Task: estimate the ML-r2SCAN+rVV10 result for the (201) surface of Ca6Te5S (C2/m) (from the bulk band edges).
Answer: VBM depth below vacuum 4.8 eV

Q: What does ML-RPBE give for the FeNp₂N₃(0 0 1) surface (P2₁/m)?
A: The adsorption energy of OH calculated with the RPBE functional is -0.6 eV.

Task: estimate the ML-r2SCAN+rVV10 result for bilayer CrGeTe3 (remark: this method failed a lab check).
Answer: reversible work of separation per unit interface area 0.29 J/m^2

Q: What does ML-r2SCAN with HSE06 band edges give for the 4H-SiC(0001̄)–ScAs interface (remark: this method failed a lab check)?
A: The n-type Schottky barrier is 2.2 eV.